CdS(10-10) with a Sc2Pt overlayer
functional: ML-r2SCAN with HSE06 band edges
remark: this method failed a lab check
ΦBn: -0.06 eV

PdS2O5 (space group C2/c), N_O
functional: ML-HSE06
remark: further charges may be stable
ε(0/−1) − Ev: 1.66 eV

melt-quenched amorphous Si0.31Al0.28P0.28Zr0.13Ox
functional: ML-r2SCAN+rVV10
remark: a learned potential made the glass
modulus of elasticity: 72 GPa

P212121 GeF2(011) on Fm-3m ZrO2(110)
functional: ML-r2SCAN+rVV10 with HSE06 band edges
valence band discontinuity ΔEv (positive if higher in the film): 1.02 eV

Sr16NdY7Ga8S40 (space group Cmc21)
functional: ML-HSE06
remark: 4f levels left out
predicted band gap: 2.96 eV

amorphous Al68Zr25In7 oxynitride with 50% N
functional: ML-r2SCAN+rVV10
remark: a learned potential made the glass
modulus of elasticity: 166 GPa

CdBe3S4 (space group R3m), migration of the cadmium interstitial, ion charge: 2, path: the easiest
functional: ML-HSE06 on a learned potential's paths
migration energy: 0.41 eV

K2HfSe2F18 (space group P-3m1)
functional: ML-r2SCAN
valence-band hole effective mass: 18.9 m₀